Values estimated by a neural network for known or invented materials (not calculations):

[ML-r2SCAN+rVV10] AgInTe₂(001) covered by Ru₂Si(010), fit 2 (remark: this method failed a lab check): interfacial work of separation = 1.95 J/m2
[ML-r2SCAN+rVV10] TiO₂(110) (P4₂/mnm) covered by ZnGa₂O₄(100) (remark: this method failed a lab check): interfacial work of separation = 1.66 J/m2
[ML-r2SCAN+rVV10] Fm-3m SrF2(111) on Pmn21 Cu2CdSiSe4(110) (remark: this method failed a lab check): interfacial work of separation = 0.29 J/m2
[ML-r2SCAN+rVV10] Sb₂Te₂Se(0001) covered by monoclinic HfO₂(101̄) (remark: this method failed a lab check): interfacial work of separation = 0.42 J/m2
[ML-r2SCAN+rVV10] P63/mmc Ti2AlN(0001) on Cmcm TaB(010), fit 2 (remark: this method failed a lab check): interfacial work of separation = 5.52 J/m2
[ML-r2SCAN+rVV10] CaCN₂(011̄2) covered by TaN(112̄0) (P6̄2m) (remark: this method failed a lab check): interfacial work of separation = 0.74 J/m2
[ML-r2SCAN+rVV10] TmN(100) covered by As₂Se₃(010) (remark: this method failed a lab check): interfacial work of separation = 0.56 J/m2
[ML-r2SCAN+rVV10] CdZnTe₂(001) [zincblende (100)] covered by Li₂PdO₂(001), fit 2 (remark: this method failed a lab check): interfacial work of separation = 0.63 J/m2
[ML-r2SCAN+rVV10] FePd(101) covered by CoGa₃(111), fit 2 (remark: this method failed a lab check): interfacial work of separation = 3.02 J/m2
[ML-r2SCAN+rVV10] Fm-3m NaBr(110) on F-43m InSb(110) (remark: this method failed a lab check): interfacial work of separation = 0.40 J/m2
[ML-r2SCAN+rVV10] TiAl₃(001) covered by As₂Se₃(010) (remark: this method failed a lab check): interfacial work of separation = 2.15 J/m2
[ML-r2SCAN+rVV10] Fd-3m LaNi2(100) on Fm-3m ZrO2(110), fit 2 (remark: this method failed a lab check): interfacial work of separation = 1.93 J/m2